Estimates, from a fitted model

Columns: ML-estimated band gap [electronvolts]; ML-estimated volume per atom V₀ [Å³ per atom]; ML-estimated melting point [K]; ML-estimated formation energy [eV/atom]
Be₂GeHfAs₄, 1.0, 19.82, 1448, -0.38
SnTe₃P, 0.79, 30.9, 773, -0.12
YNbO₃, 1.4, 12.46, 2292, -3.31
Sr₂ZnGa₂P₄, 1.6, 22.0, 1509, -0.82
Ta₀.₅Hf₀.₃₈N₀.₅O₁.₆₂, 2.4, 11.70, 2055, -2.79
In₀.₂₇Ga₁.₇₃HgSe₄, 1.9, 25.6, 1151, -0.61
Ag₆Sn₂Se₇, 0.9, 25.5, 960, -0.27
Ba₃In₂(VS₄)₄, 1.8, 24.7, 1199, -1.22